# Predictions of a model fitted to DFT (not calculations)

- cubic NbIr3 (100) contact to cubic KCl (100): ML-r2SCAN+rVV10 with HSE06 band edges (remark: this method failed a lab check) Φ_Bp 4.9 eV
- Fe3Ge5La2 (space group P-4m2, No. 115): ML-r2SCAN ρ × λ (best axis) 28 ×10⁻¹⁶ Ω m²
- S12Se2TlV3 (space group P6_3, No. 173): ML-r2SCAN+rVV10 volume per atom 23 Å3/atom
- GeMnN5Sn2 (space group P-43m, No. 215): ML-r2SCAN+rVV10 mass per unit volume 6.3 g/cc
- Y2Rh3Al (space group R-3m): ML-r2SCAN+rVV10 abs. cross section per particle volume (small sphere in water, 700–1350 nm) 4.7 μm²/μm³
- BaCaTi2N4 (space group P4mm): ML-r2SCAN hole polaron binding energy 93 meV
- BaGa2Se4 (space group Fddd, No. 70): ML-r2SCAN+rVV10 m_h* (DOS) 1.9 m_e
- P2S7 (space group P2_1/c, No. 14), fluorine-for-sulfur substitution, in the growth that favours it most: ML-r2SCAN+rVV10 with HSE06 band edges (remark: further charges may be stable) formation energy in the +1 charge state with the Fermi level at the valence band maximum -0.2 eV
- MgO6SSr2 (space group Cmme, No. 67): ML-r2SCAN widest phononic band gap 310 cm^-1
- Sc6ZnIn5 (space group Cmmm): ML-r2SCAN abs. cross section per particle volume (small sphere in water, 400–700 nm) 15 μm²/μm³
- Al8Cr4Sc (space group I4/mmm, No. 139): ML-r2SCAN Debye temperature (Θ_D) 611 K
- rocksalt HK: ML-r2SCAN+rVV10 highest long-wavelength LO phonon frequency ω_LO 797 cm^-1